Formula & Space group & Method & Drude plasma energy ħΩ_p [eV] \\
\hline
triclinic Ca3WInAs5 & P1, #1 & ML-r²SCAN & 1.30 \\